Rough figures, taken from calculations and perturbed at random

| Compound | Space group | Case | Functional | Remark | Result |
|---|---|---|---|---|---|
| LiTaO3 | - | mobile interstitial Na carrying total charge +1, rhombohedral | approximate r2SCAN | - | migration barrier (in all three dimensions) 2.42 eV |
| BN | P63/mmc | +2 state of the Ru interstitial, hexagonal | approximate r2SCAN | - | rate-limiting migration barrier (within the (0 0 1) plane) 2.63 eV |
| HfZrO4 | Pc | C on O's site next to Y on Hf's site, an ordered alloy | approximate HSE06 | the host may rearrange around C_O–Y_Hf(+3) | ε(+3/+1) measured down from the conduction band edge 2.65 eV |
| MgO | Fm-3m | F substituting for O as a nearest neighbour of Ga on the Mg sublattice | approximate HSE06 | - | +2/0 charge-state transition energy above the VBM 4.42 eV |
| germanium | - | Al_Ge-N_Ge complex | approximate HSE06 | - | binding energy (positive if they attract) (Al_Ge(-1) + N_Ge(-1) → Al_Ge–N_Ge(-2)) 0.75 eV |
| zinc-blende SiGe | - | 1NN complex of a single P atom replacing Ge with a single Ge vacancy, an ordered alloy | approximate HSE06 | P_Ge–v_Ge(-1) can rearrange into a lower defect; the host may rearrange around P_Ge–v_Ge(-1); P_Ge–v_Ge can rearrange into a lower defect; v_Ge(-3) can rearrange into a lower defect | binding energy when E_F lies at the conduction band's bottom 1.19 eV |
| monoclinic HfO2 | P21/c | one Mg atom in place of a host Hf atom with one Nb atom in place of a host Hf atom as its nearest neighbour | approximate HSE06 | - | transition level above valence band (-2/-3) 5.03 eV |
| ZB GaAs | - | In_Ga-V_As pair | approximate HSE06 | v_As can rearrange into a lower defect | binding energy associated with In_Ga(0) + v_As(+1) → In_Ga–v_As(+1) 1.06 eV |
| diamond cubic Si | Fd-3m | single Au atom replacing Si and P at a site normally held by Si side by side | approximate HSE06 | - | charge-conserving binding energy for Au_Si(0) + P_Si(+1) → Au_Si–P_Si(+1) 0.62 eV |
| β-Ga2O3 | - | indium substituting for gallium paired with an O_i interstitial | approximate HSE06 | - | binding energy (positive if they attract) (Fermi level at the conduction band's bottom) 0.28 eV |
| α-Al2O3 | - | Hf_Al-Si_Al pair | approximate HSE06 | - | binding energy (positive if they attract) (Hf_Al(-1) + Si_Al(-1) → Hf_Al–Si_Al(-2)) 2.22 eV |
| wurtzite GaN | P63mc | Cd_Ga-Sn_Ga complex | approximate HSE06 | - | energy of the +1/0 transition above the valence band top 0.07 eV |
| β-Si3N4 | P63/m | C at a site normally held by N directly beside the Si-on-N substitution | approximate HSE06 | - | binding energy of the 0 complex 2.27 eV |
| bixbyite Y2O3 | - | H interstitial next to an extra, interstitial H atom | approximate HSE06 | - | binding energy (Fermi level at the conduction band's bottom) -0.28 eV |
| wurtzite ZnO | P63mc | Ag-on-Zn substitution and Al substituting for Zn on neighbouring sites | approximate HSE06 | - | fixed-charge binding energy (q = +1) -0.08 eV |
| CaF2 | Fm-3m | H_i defect immediately neighbouring interstitial H | approximate HSE06 | - | pair binding energy for a Fermi level at the host's own trapped hole's level -0.66 eV |
| HfSiO4 | - | C_O with a neighbouring V_O, q = 0, zircon-type | approximate r2SCAN | In r2SCAN a form with the empty site further from the guest, or the host further rearranged, lies up to 0.8 eV below the lowest compact form | energy barrier for diffusion (excluding formation) (along [1 0 0]) 1.9 eV |
| GaP | F-43m | In on Ga moving with a neighbouring V_Ga [-3], zinc-blende | approximate HSE06 | The r2SCAN search in 216 sites also met a path whose top is at only about 2.1 eV | migration barrier (in all three dimensions) 2.41 eV |
| diamond | - | Mg_C-S_C complex | approximate HSE06 | - | binding energy with pair and constituents neutral 7.42 eV |
| GeO2 | P3121 | vacancy-mediated S diffusion, α-quartz, on O's site, paired with a vacancy of O, charge +2 | approximate r2SCAN | - | migration energy (along [0 0 1]) 3.4 eV |
| SrTiO3 | - | Pt(i) in the +2 charge state, tetragonal | approximate r2SCAN | - | kinetic barrier to long-range diffusion (in all three dimensions) 3.34 eV |
| orthorhombic YF3 | - | interstitial Ni atoms, q = +2, unpaired electrons: 2 | approximate r2SCAN | - | activation energy for migration (along [0 1 0]) 1.8 eV |
| C-type Sc2O3 | - | single Si atom replacing Sc with the O vacancy as its nearest neighbour | approximate HSE06 | - | +2/+1 thermodynamic level (from VBM) 4.12 eV |
| 4H-SiC | - | complex of B replacing a C atom and B substituting for Si | approximate HSE06 | - | Fermi-level-dependent binding energy at the conduction band's bottom -0.2 eV |